Learned estimates of DFT results for materials that may not exist

Formula, Theory, Remark, Result
"P-Ti₃AlC (100)/rhombohedral RbIO₃ (11-20) stack, fit 2", ML-r²SCAN+rVV10, this method failed a lab check, work of separation 3.87 J/m²
glassy (TiO₂)₀.₆₂₇(La₂O₃)₀.₂₀₅(SiO₂)₀.₁₆₉, ML-r2SCAN meta-GGA, a learned potential made the glass, estimated E_gap (incl. tail states) 3.31 eV